compound	symmetry	theory	remark	net magnetic moment [μB/atom]
BaCa2Sm6Be6Si6O30	C2/m	ML-r2SCAN	4f moments left out	0.000